These notes report only estimates from a machine-learned model of what the named methods would give, not calculations or measurements. Some random noise has been added.

With ML-HSE, the Eb (neutral pair from neutral constituents, > 0 is attractive) for an Al interstitial neighboring a Na interstitial in silicon is 1.2 eV.
In the case of a pair made of lithium on the germanium site and gallium on the silicon site in zinc-blende SiGe (F-43m, long-range-ordered alloy), the binding energy of the complex for neutral pair from neutral constituents (positive means attraction) from ML-HSE is 0.8 eV.
Evaluating the binding energy of the added interstitial for the defect in diamond-cubic Ge (Fd-3m) made by adding an interstitial Zr atom to a cluster of four Te substituted next to a vacancy (remark: all defects neutral) with ML-HSE gives 1.3 eV.
The ML-HSE result for the pairing energy (positive if bound) for neutral defects of the B_i–Ru_i complex in α-Ge is 2.4 eV.
Evaluating the binding energy (positive if they attract) (between neutral defects) for Zn in an interstitial position neighboring an O substitutional on Ge in zinc-blende Si₀.₅Ge₀.₅ (an ordered alloy) with ML-HSE gives 3.1 eV.
The predicted pair binding energy (neutral pair from neutral constituents, energy cost of separating the pair) for a substitutional boron impurity at the germanium site neighboring a substitutional tin impurity at the germanium site in zinc-blende Si0.5Ge0.5 (F-43m, cubic, chemically ordered alloy), using ML-HSE, is 0.2 eV.
Our ML-HSE estimate of the binding energy (positive if they attract) (between neutral defects) for the Mo–Au complex (Mo$_\text{i}$–Au$_\text{i}$) in Si-I is 1.0 eV.
For the Bi_Si–Bi_Si complex in zincblende Si0.5Ge0.5 (F-43m, ordered alloy structure), the E_bind for neutral pair from neutral constituents (energy cost of separating the pair) expected from ML-HSE is 0.3 eV.
Applied to Cd on Ge's site next to Cr on Ge's site in diamond-cubic Ge (Fd-3m), ML-HSE gives the binding energy (positive if they attract) (between neutral defects) as 0.72 eV.
Modelling the Cu_Ge–Zn_i pair in diamond-cubic Ge with ML-HSE, one finds that the binding energy (energy cost of separating the pair) for neutral pair from neutral constituents is 2.32 eV.
We consider diamond cubic Si (Fd-3m) containing an extra Ti atom between lattice sites attached to the vacancy-centred Mg2V cluster (remark: all defects neutral), for which the ML-HSE interstitial-to-cluster binding energy is 1.7 eV.
